# Estimates from a network trained on simulations for possibly hypothetical materials (not first-principles results)

triclinic CuHg3AlO5 (space group P-1, no. 2) was studied in ML-DFT-r2SCAN, where its phonon free energy at 600 K equals -98 meV atom⁻¹.